Predictions of a model fitted to DFT for real and hypothetical materials (not simulated directly):

- ZrN deposited on Ge(001): ML-r²SCAN with HSE06 band edges (remark: this method failed a lab check) electron injection barrier 0.7 eV
- LaIr₅ deposited on β-Ga₂O₃(100): ML-r²SCAN with HSE06 band edges (remark: this method failed a lab check) electron injection barrier 0.4 eV
- La₂Ni₃ deposited on Si(111): ML-r²SCAN with HSE06 band edges (remark: this method failed a lab check) electron injection barrier 0.4 eV
- VNi2 on N-terminated diamond(001): ML-r²SCAN with HSE06 band edges (remark: this method failed a lab check) electron injection barrier 3.3 eV
- Ta₃B₄ deposited on BP(001): ML-r²SCAN with HSE06 band edges (remark: this method failed a lab check) electron injection barrier 1.2 eV
- LaRh₃ deposited on c-BN(001): ML-r²SCAN with HSE06 band edges (remark: this method failed a lab check) electron injection barrier 4.0 eV
- VB deposited on GaP(001): ML-r²SCAN with HSE06 band edges (remark: this method failed a lab check) electron injection barrier 1.1 eV
- Hf₂Au deposited on 3C-SiC(110): ML-r²SCAN with HSE06 band edges (remark: this method failed a lab check) electron injection barrier 0.4 eV
- TiIr deposited on AlGaN₂(0001): ML-r²SCAN with HSE06 band edges (remark: this method failed a lab check) electron injection barrier 1.5 eV
- PtPb₄ deposited on GaP(001): ML-r²SCAN with HSE06 band edges (remark: this method failed a lab check) electron injection barrier 1.4 eV
- YB2 on Si(001), with segregated Pt: ML-r²SCAN with HSE06 band edges (remark: this method failed a lab check) electron injection barrier 0.4 eV
- ScAl₃ deposited on AlP(001): ML-r²SCAN with HSE06 band edges (remark: this method failed a lab check) electron injection barrier 0.4 eV
- Ta₃B₄ deposited on AlAs(001): ML-r²SCAN with HSE06 band edges (remark: this method failed a lab check) electron injection barrier 0.9 eV
- ScPt deposited on AlGaSb₂(001): ML-r²SCAN with HSE06 band edges (remark: this method failed a lab check) electron injection barrier 0.3 eV
- ErPt₂ deposited on AlSb(001): ML-r²SCAN with HSE06 band edges (remark: this method failed a lab check; 4f levels left out) electron injection barrier 0.9 eV
- PdBi₂ deposited on GaN(101̄0): ML-r²SCAN with HSE06 band edges (remark: this method failed a lab check) electron injection barrier 1.2 eV
- ZrRuSi deposited on diamond(110): ML-r²SCAN with HSE06 band edges (remark: this method failed a lab check) electron injection barrier 4.3 eV
- HfRh₃ deposited on β-Ga₂O₃(2̄01): ML-r²SCAN with HSE06 band edges (remark: this method failed a lab check) electron injection barrier 0.1 eV
- Pt₃Si deposited on 4H-SiC(0001): ML-r²SCAN with HSE06 band edges (remark: this method failed a lab check) electron injection barrier 1.9 eV
- PdGe deposited on SiGe(001): ML-r²SCAN with HSE06 band edges (remark: this method failed a lab check) electron injection barrier 0.8 eV
- RuGa deposited on GaN(0001̄): ML-r²SCAN with HSE06 band edges (remark: this method failed a lab check) electron injection barrier 1.6 eV
- LaIr₂ deposited on ZnO(0001̄): ML-r²SCAN with HSE06 band edges (remark: this method failed a lab check) electron injection barrier 0.1 eV
- Nb₂AlC deposited on AlGaN₂(0001̄): ML-r²SCAN with HSE06 band edges (remark: this method failed a lab check) electron injection barrier 1.9 eV
- MoSi₂ deposited on Ge(001): ML-r²SCAN with HSE06 band edges (remark: this method failed a lab check) electron injection barrier 0.6 eV